# Values estimated by a neural network for known or invented materials (not first-principles results)

AlCu2Ni3 in P-3m1; ML-r2SCAN; R(450 nm) 51.4 %
Ca2Ge4NiPd3 in P4mm; ML-r2SCAN; R(450 nm) 47.7 %
Au9In2Bi in Amm2; ML-r2SCAN; R(450 nm) 64.4 %
B4GeMn5W2Zr2 in P-3m1; ML-r2SCAN; R(450 nm) 51.1 %
Sc3Si4Tb2 in P2_1/c; ML-r2SCAN; R(450 nm) 43.3 %
Ba5Co4Zn in P4/mmm; ML-r2SCAN; R(450 nm) 50.1 %
AgGeRhZn in F-43m; ML-r2SCAN; R(450 nm) 44.9 %
InRh3Te5 in P2/m; ML-r2SCAN; R(450 nm) 50.4 %
Hf6PdIn in Pm-3; ML-r2SCAN; R(450 nm) 55.9 %
ordered LaSn0.25Si0.75 in Pmm2; ML-r2SCAN; R(450 nm) 44.8 %
Sr3Cd18Ag3Au8 in P422; ML-r2SCAN; R(450 nm) 70.3 %
AlCo4Pt in F-43m; ML-r2SCAN; R(450 nm) 55.8 %
V5Pb3I in P63/mcm; ML-r2SCAN; R(450 nm) 46.9 %
Ir2LaTi2 in I4/mmm; ML-r2SCAN; R(450 nm) 43.4 %
La2Ge2Al5 in P4/mmm; ML-r2SCAN; R(450 nm) 61.8 %
MgRh4Si3Y2 in P-4m2; ML-r2SCAN; R(450 nm) 49.6 %
BaMg12Rh6 in R-3m; ML-r2SCAN; R(450 nm) 53.3 %
Ir2N3Pt4 in C2/m; ML-r2SCAN; R(450 nm) 54.5 %
LaYInTa in P4mm; ML-r2SCAN; R(450 nm) 55.3 %
MgS2Sn in P4/mmm; ML-r2SCAN; R(450 nm) 37.6 %
Al2Np3SbY2 in I4mm; ML-r²SCAN+rVV10; R(450 nm) 46.3 %
Nb5Ta7 in Immm; ML-r2SCAN; R(450 nm) 48.0 %
LaPt4Sr in F-43m; ML-r2SCAN; R(450 nm) 48.2 %
BCu23Zr6 in Fm-3m; ML-r2SCAN; R(450 nm) 53.5 %
Co2La3Pd4 in P-1; ML-r2SCAN; R(450 nm) 49.3 %
Ba6In2O in Immm; ML-r2SCAN; R(450 nm) 38.3 %
Ac5As8Sc3 in R-3m; ML-r²SCAN+rVV10; R(450 nm) 35.4 %
Ca2CeIn10La5Pt8 in R-3m; ML-r2SCAN; R(450 nm) 44.5 %
Ca2NRu2Sn2 in C2/m; ML-r2SCAN; R(450 nm) 45.6 %
As2HfNi4 in P4_2/mnm; ML-r2SCAN; R(450 nm) 43.3 %
Ca2Ir2Rh in Immm; ML-r2SCAN; R(450 nm) 48.9 %
As2GeSc6Te3 in C2/m; ML-r2SCAN; R(450 nm) 35.2 %